Estimates for ideal, clean interfaces

crystal  functional  remark  work per unit area to separate the interface into two free surfaces [J/m^2]
α-Tl (10-10)/zircon-type ThSiO$_4$ (110)  ML-estimated r²SCAN+rVV10  this method failed a lab check: work of separation  0.5